# A fitted model's guesses for real and hypothetical materials (not first-principles results)

Q: What does ML-DFT-r2SCAN give for orthorhombic LaTh5Mg2Sc10 in #47?
A: The ρ_calc is 5.87 g/cm³.